Estimates from a network trained on simulations for possibly hypothetical materials (not simulated directly)

crystal  symmetry  case  method  lattice thermal conductivity κ$_{l}$ in the absence of isotopic disorder [W/m-K]
NdScBe$_{2}$In$_{2}$H$_{2}$O$_{8}$  No. 113  temperature: 300 K  ML-DFT-r2SCAN  4.2
FeCr2Se4  C2/m  at 300 K  ML-DFT-r2SCAN  3.3
CuMgCl$_{4}$  No. 14  temperature: 300 K  ML-r2SCAN+U  1.75
SrAl₂SeSO₂  I4̄2d  T/K = 300  ML-r2SCAN+rVV10  2.87